Estimates for ideal, clean interfaces

cubic LaAlO₃(110) on top of wolframite-type InNbO₄(110) | surrogate r2SCAN+rVV10 | work of separation W_sep: 1.8 J/m^2
Cmcm Pd3Te2(010) on I4/m Ti5Se4(110) | surrogate r2SCAN+rVV10 | work of separation W_sep: 1.4 J/m^2
trigonal SrSb₂O₆(112̄0) on top of monoclinic MnPS₃(001) | surrogate r2SCAN+rVV10 | work of separation W_sep: 0.3 J/m^2
face-centered cubic Al(100) on top of tetragonal MgF₂(101) | surrogate r2SCAN+rVV10 (remark: this method failed a lab check: work of separation) | work of separation W_sep: 0.3 J/m^2
P63/mmc Ti(0001) on P4132 Mo3Al2C(100) | surrogate r2SCAN+rVV10 | work of separation W_sep: 5.3 J/m^2
hexagonal TaS₂(0001) on top of tetragonal WSi₂(001) | surrogate r2SCAN+rVV10 | work of separation W_sep: 1.3 J/m^2
tetragonal Ir₃Si(110) on top of hexagonal Re(101̄0) | surrogate r2SCAN+rVV10 | work of separation W_sep: 5.8 J/m^2
FeB-type TiB(001) on top of hexagonal CdSe(101̄0) | surrogate r2SCAN+rVV10 (remark: this method failed a lab check: work of separation) | work of separation W_sep: 1.9 J/m^2
cubic Ir(100) on top of tetragonal CoSn₂(100) | surrogate r2SCAN+rVV10 | work of separation W_sep: 3.6 J/m^2
monoclinic Ba₃As₁₄(010) on top of hexagonal MnTe(101̄0) | surrogate r2SCAN+rVV10 | work of separation W_sep: 0.6 J/m^2
tetragonal Hf₂Si(211) on top of tetragonal Pt₂Si(101) | surrogate r2SCAN+rVV10 | work of separation W_sep: 3.5 J/m^2
rhombohedral CdCl₂(0001) on top of cubic RbBr(100) | surrogate r2SCAN+rVV10 | work of separation W_sep: 0.2 J/m^2
marcasite-type NiSb₂(010) on top of orthorhombic CsO(011) | surrogate r2SCAN+rVV10 (remark: this method failed a lab check: work of separation) | work of separation W_sep: 0.4 J/m^2
Pm-3m TmAu(111) on Ibam V6Si5(110) | surrogate r2SCAN+rVV10 | work of separation W_sep: 2.9 J/m^2
hexagonal LaZn₅(0001) on top of trigonal SrMg₂Bi₂(101̄1) | surrogate r2SCAN+rVV10 (remark: this method failed a lab check: work of separation) | work of separation W_sep: 1.2 J/m^2
trigonal HfSe₂(0001) on top of hexagonal BaAgP(0001) | surrogate r2SCAN+rVV10 | work of separation W_sep: 0.6 J/m^2